Task: estimate the ML-r2SCAN+rVV10 with HSE06 band edges result for a film of NiAl(110) on NaCl(110) (rock salt structure).
Answer: Ec − EF at the interface 3.0 eV

Q: What does ML-r2SCAN+rVV10 give for bilayer ZrTe2I2 (remark: this method failed a lab check)?
A: The work of separation W_sep is 0.23 J m⁻².

Task: estimate the ML-r2SCAN+rVV10 with HSE06 band edges result for R-3 TiNb3O6(10-11) on Fd-3m Si(110).
Answer: VBO (TiNb3O6 − Si) -0.6 eV

Q: What does an ML model of the study of a defect (r2SCAN, against HSE06's band edges, with one trapped carrier's self-interaction removed) give for interstitial H in MgTa2O6 [P321] (remark: further charges may be stable)?
A: The defect formation energy E_f (EF at midgap, most favorable chemical potentials) is 0.0 eV.

Task: estimate the ML-r2SCAN result for the AlCu/a-HfO2 interface (remark: a learned potential made the glass; this method failed a lab check).
Answer: effective work function (EWF) 3.6 eV

Q: What does ML-r2SCAN give for a (10-11) slab of hexagonal MnPdPt [#189]?
A: The DFT-r2SCAN H2O adsorption energy is -0.7 eV.

Q: What does ML-r2SCAN give for the B–Sc antisite pair in monoclinic ScSn2B6 [#8] (charge: 0)?
A: The formation energy of a close antisite pair is 5.1 eV.

Task: estimate the ML-r2SCAN result for Zn4CrFe3Te18Au6 [Amm2].
Answer: bare plasma frequency ωpl 1.4 eV

Task: estimate the ML-HSE06 result for orthorhombic Rh3Re [#63].
Answer: estimated band gap Eg 0.0 eV

Task: estimate the ML-r2SCAN+rVV10 result for monoclinic Na4Ta4Si3GeO20 [#15].
Answer: enthalpy of formation -2.9 eV/atom

Q: What does ML-r2SCAN give for monoclinic Li5InSe4 [#11]?
A: The direction-averaged coefficient of linear thermal expansion (CLTE) at 300 K is 26 ppm/°C.

Task: estimate the ML-r2SCAN with HSE06's shift result for amorphous Ta48Bi46Si6 oxide (remark: a learned potential made the glass; this method failed a lab check).
Answer: estimated Tauc gap energy ET 4.1 eV

Task: estimate the ML-r2SCAN result for V_O^{0} in monoclinic tricalcium tungstate [#14] (under oxygen-rich conditions).
Answer: energy of formation 6.3 eV

Task: estimate the ML-r2SCAN with hybrid band edges result for the a-YO1.09N0.27/GaSb heterojunction (remark: a learned potential made the glass; this method failed a lab check).
Answer: CBO (Y1O1.09N0.27 − GaSb) 1.6 eV

Task: estimate the ML-r2SCAN+rVV10 result for a-Al87P7N6 (density 2.814 g/cm³) (remark: a learned potential made the glass).
Answer: Young's modulus of elasticity 143 GPa

Q: What does ML-r2SCAN give for VAu2 on β-Ga2O3(100)?
A: The specific interfacial energy is 0.7 J m⁻².

Q: What does ML-r2SCAN give for orthorhombic OsIrPt [#63]?
A: The bare plasma frequency ωpl is 6.7 eV.

Q: What does ML-r2SCAN+rVV10 give for a (103) slab of tetragonal ZnIn2SiSb4 [#121]?
A: The surface energy γ is 0.7 J m⁻².

Q: What does ML-r2SCAN+rVV10 give for a (010) slab of monoclinic Pb7CdSi12O32 [#8]?
A: The surface energy γ is 1.1 J m⁻².

Q: What does ML-r2SCAN with HSE06's shift give for amorphous Sb11Sn3Se86 (remark: a learned potential made the glass; this method failed a lab check)?
A: The estimated Tauc gap energy ET is 1.3 eV.

Q: What does ML-r2SCAN+rVV10 with HSE06 band edges give for a film of W(110) on Hf-terminated SrHfO3(010) (orthorhombic perovskite structure)?
A: The Ec − EF at the interface is 2.1 eV.

Task: estimate the ML-r2SCAN result for a dilute Al solute in In [I4/mmm].
Answer: solution energy relative to the elemental solute 0.6 eV

Q: What does ML-r2SCAN with HSE06's shift give for a-Hf0.41Sr0.36Al0.23O1.21N0.21 (remark: a learned potential made the glass; this method failed a lab check)?
A: The estimated Tauc gap energy ET is 4.2 eV.

Q: What does ML-r2SCAN give for a (121) slab of orthorhombic La2Ge3 [#71]?
A: The work function φ is 3.3 eV.